- Fm-3m RbCl(110) on Fddd TiSi2(111): ML-r2SCAN+rVV10 (remark: this method failed a lab check) W_sep 0.35 J/m2
- BaCaHfSnO6 (F-43m), temperature: 300: ML-DFT (r2SCAN) mean κ_lat at room temperature with no phonon–isotope scattering (r2SCAN phonon BTE) 3.4 W/m-K